Estimates for ideal, clean interfaces

We ran ML-predicted r2SCAN+rVV10 on a rhombohedral CsICl2(11-20)/orthorhombic Sr2PdO3(001) stack and found that its work of separation is 0.43 J/m².

We ran ML-predicted r2SCAN+rVV10 on a tetragonal MoSi2(001)/hexagonal PdTe(10-10) stack and found that its work of separation is 1.71 J/m².

We ran ML-predicted r2SCAN+rVV10 on a cubic Cu(110)/tetragonal ScVO4(100) stack (remark: this method failed a lab check: work of separation) and found that its work of separation is 0.91 J/m².

We ran ML-predicted r2SCAN+rVV10 on Fm-3m Al(110) on I-42d ZnSnAs2(100) (remark: this method failed a lab check: work of separation) and found that its work of separation is 1.3 J/m².

When Fm-3m HfN(100) on Fm-3m KH(100) is calculated with ML-predicted r2SCAN+rVV10 (remark: this method failed a lab check: work of separation), the work of separation is 0.71 J/m².

When I4/mmm NbGa3(112) on C2/m Hf2Te(001) is calculated with ML-predicted r2SCAN+rVV10, the work of separation is 1.7 J/m².

When an orthorhombic TiSi(001)/cubic CoSi2(111) stack is calculated with ML-predicted r2SCAN+rVV10, the work of separation is 3.57 J/m².

When an orthorhombic Ru5Si3(110)/cubic Pd(110) stack is calculated with ML-predicted r2SCAN+rVV10, the work of separation is 4.64 J/m².